Surrogate-model predictions for materials that may not exist.

ML-r2SCAN+rVV10, against HSE06's band edges run on hexagonal GaS [No. 194], magnesium interstitial finished: ionization energy of the deepest defect level, measured from the nearer band edge = 0.8 eV
ML-hybrid DFT (HSE06) run on orthorhombic WZnSe4 [No. 35] finished: estimated E_g^dir = 1.3 eV
ML-DFT (r2SCAN) run on cubic RuMnFeSb [No. 216] finished: R at λ = 450 nm = 50 %
ML-DFT (r2SCAN) run on Cd3Be6(B3O10)(BO3)2F [Cmme] finished: bulk modulus (K) = 180 GPa
ML-DFT (r2SCAN) run on triclinic Sr6In4Te13Se2O42 [No. 2] finished: electron mass parallel to the c-axis = 2.0 m₀
ML-r2SCAN shifted to the HSE06 gap run on cubic Cd4Gd6O12S [No. 217] finished: reciprocal dispersive power = 20
ML-r2SCAN+rVV10 shifted to the HSE06 gap run on K2SiS3 [C2/c] finished: photon energy at which the direct absorption coefficient reaches 10 μm⁻¹ = 4.7 eV
ML-r2SCAN+rVV10 shifted to the HSE06 gap run on RbTl2VSe4 [I-42m] finished: optical anisotropy Δn in the long-wavelength limit = 0.24
ML-r2SCAN with HSE06 band edges run on cubic HgS [No. 216], sulfur self-interstitial (remark: further charges may be stable) finished: charge-state transition level (0/+) under the CBM = 0.0 eV
ML-DFT (r2SCAN) run on nickel-tantalum-nitrogen glass (39 at.% Ni, 12 at.% Ta and 49 at.% N) (remark: a learned potential made the glass) finished: mean bond distance = 2.30 angstrom
ML-DFT (r2SCAN) run on monoclinic Pd8RhGe2 [No. 6] finished: resistivity–mean free path product (ρλ) = 17 ×10⁻¹⁶ Ω m²
ML-DFT (r2SCAN) run on triclinic In2Cu3Zn2 [No. 2] finished: R at λ = 650 nm = 74 %
ML-DFT (r2SCAN) run on orthorhombic Ca2MgAl27Ir9 [No. 58] finished: average sound velocity = 3.9 km/s
ML-DFT (r2SCAN) run on tetragonal ordered Ga0.625In0.375 [No. 140] finished: (ρλ)_max (worst transport axis) = 12 ×10⁻¹⁶ Ω m²
ML-HSE06+SOC run on junction between InAs0.5625P0.3125Sb0.125 and CdS1−xSex (x = 0.375), pseudomorphic on In0.5Al0.5Sb(110) finished: estimated band gap of CdS0.625Se0.375 = 0.9 eV
ML-DFT (r2SCAN) run on Ru2Zn3Fe [Pmc21] finished: solar absorptance at zero transmittance = 40 %